Estimates, from a fitted model

# ML-estimated energy of formation [eV/atom]; ML-estimated θ_D [K]; ML-estimated total thermal conductivity [W/(m K)]; ML-estimated fusion temperature [kelvin]; ML-estimated maximum zone-centre phonon frequency [cm^-1]
SmCo0.8Rh0.2O2.968 is -2.5 413 2.79 1771 654
LaHg3 is -0.49 136 14.3 1077 122
HoIO is -3.0 203 3.09 1753 506
Li6Mg2Fe2NF13 is -2.9 508 2.27 1021 733
Mg2Al3 (P-3m1, no. 164) is -0.03 429 89 912 317
F3P2 (P-3m1, no. 164) is -1.9 211 2.74 313 799
TcClO3 is -1.2 189 2.50 407 979
Cs3InF6 is -3.0 184 0.90 1135 455
Co0.9Pd0.1 is -0.02 423 79 1628 278
Nd5Sb3 is -1.1 214 5.2 2159 160
Si5Ru2 is -0.41 581 11.3 1711 474
Te0.7Hf0.3O2 (P4_12_12, no. 92) is -1.9 251 1.70 1260 862
Sb5Se7 is -0.26 177 0.98 872 218
EuTe13 is -0.22 142 2.86 737 167
I2O7 is -0.14 275 5.6 465 910
Bi2Se2.16Te0.84 is -0.25 176 0.98 946 162
Ba6Li2V12Pb3O40 is -2.6 302 1.34 1203 984
KYO2 is -3.1 463 6.6 2234 468
La2RbCl7 (Pnma, no. 62) is -2.7 218 0.85 1021 241
Sn4.008P2.89Si0.03 is -0.12 267 17.9 803 260
SrP6 is -0.43 293 2.81 1030 534
MgTeH8O8 is -1.3 453 1.37 641 2976
ZnTa2N4 is -1.0 470 8.4 2013 760
NaZnN is -0.23 461 7.1 1212 460